However they are worded, all statements below give machine-learned estimates of the named method's results, not calculations or measurements. Some random noise has been added.

Within estimated r2SCAN, the energy of segregation (dopant at the optimal interface site minus dopant in the semiconductor) for Sb substituting for Si at the interface of Si(001) with an overlayer of NbCrN (relaxed from COD 1528599) (remark: an idealized interface) comes to -0.7 eV.
In the estimated HSE06 description of cubic BN with substitutional Be on the B site sitting right next to one Cl atom in place of a host N atom, the neutral complex binding energy is about 6.2 eV.
We report the estimated r2SCAN solute segregation energy (energy with the dopant at its preferred interface site less that with it in the semiconductor) for the Cl_i defect in the interfacial region of LaC2/Si(001) (remark: an idealized interface) as -5.4 eV.
According to estimated r2SCAN, the segregation energy (negative when the best interface site is more stable than a site inside the semiconductor) for H at an interstitial site placed at the V3Ge-on-Si(001) interface (remark: an idealized interface) equals -1.0 eV.
Entry for a vacancy with two As and two In on neighbouring lattice sites in Si: estimated HSE06 vacancy-dopant cluster binding energy (amount by which the neutral cluster lies below all its isolated neutral parts) = about 6.5 eV.
The estimated r2SCAN+rVV10 number for the relaxed interfacial work of separation of K(110) on Co2Si-type Ni2Si(100) with 1.67 ML of Cl where the two meet (remark: this method has passed no lab check, and failed one on pairs that react) is 0.94 J/m2.
We report the estimated r2SCAN relaxed adhesion energy (work per area to split the interface, minimized over which surface keeps the impurity) for W(110) on NbN(110) (rock salt structure) with an amount of O equivalent to 1/2 ML where the two meet (remark: not checked against measurements) as 2.0 J/m2.
Checked the estimated HSE06 pair stabilization energy (energy saved by combining two neutral defects into a neutral complex) for a single Se atom replacing Si adjacent to one S atom in place of a host Ge atom in SiGe (F-43m) and got about 2.11 eV.
The estimated r2SCAN+rVV10 work of adhesion (energy per area to part the interface into relaxed surfaces, leaving the impurity where the energy is lower) for the Pt(111)/tetragonal zirconia-type ZrO2(001) interface after the addition of S at 0.67 monolayer coverage (remark: this method failed a lab check: a work of adhesion's change between two substrates) is about 0.4 J/m².
In the case of the Li_W substitutional defect immediately neighbouring interstitial vanadium in WSe2 (P63/mmc), the pair dissociation energy (energy needed to split the neutral pair into isolated neutral defects) from estimated HSE06 is about 4.8 eV.
The estimated HSE06 result for the total vacancy-dopant binding energy of a single SP2V defect in silicon (remark: all defects neutral) is about 5.9 eV.
[estimated HSE06] The total vacancy-dopant binding energy for the vacancy-centred S2GaV cluster in germanium (remark: all defects neutral) is 5.0 eV.
In this work, the pairwise binding energy for the 1NN complex of Bi occupying one Al site with Bi at a site normally held by Al in wurtzite AlN (remark: all defects neutral) at the estimated HSE06 level is about 0.6 eV.
Here the neutral binding energy (referenced to the two isolated neutral defects, positive if pairing is favoured) for a pair of adjacent defects in In0.5Ga0.5As, with In and Ga in alternate (001) planes (the real alloy is mostly random) comprising Ag at an interstitial site and O substituting for As is given by estimated HSE06 as 0.47 eV.
Estimated HSE06 predicts the interstitial binding energy (relative to the existing neutral cluster and a distant neutral interstitial, positive if bound) for the Au interstitial held at the Bi3V complex in Ge (Fd-3m) to be 1.7 eV.
